Estimates, from a fitted model

# ML-estimated linear thermal expansion coefficient [10⁻⁶/K]; ML-estimated volume per atom [Å³]
Ca₂ZnH₆O₆, 15.2 9.5
KGaTe₂, 27.5 32
LuBe₁₃, 8.8 9.4
Ba₆Ho₂Sn₄O₁₇, 8.7 15.1
Sc₀.₈₅Br₀.₁₅As₅, 13.2 22
Cd₂InCuS₄, 6.9 23
ZrAsBr, 16.3 26
KTm(WO₄)₂, 10.3 13.0
Ti₆PtSiOs₄, 7.9 14.7
Ni(BiO2)2, 11.7 14.7
SiAl₃, 18.6 16.9
Nb₀.₉₅Mo₀.₀₅, 7.4 17.9
LuAs₄HO₁₂, 8.8 12.7
Ni₂O (Pn3̄m, No. 224), 11.1 10.1
IN (I4/mmm, No. 139), 43.5 28
GeNi₅, 12.9 11.2
Be₃Al₂Ge₆O₁₈, 0.8 12.0
C₄GaNb₆Si, 8.5 13.0
S7Y2Zr2, 11.7 22
MgKAlF₆, 15.7 12.7
Rb₂Mg₅Ge₃ (I4/mmm, No. 139), 24.1 26
RuMn₂, 12.3 13.0
SrBe2.25Co0.75O4, 11.4 10.9
strontium iron niobate (Sr₂FeNbO₆), 8.8 12.5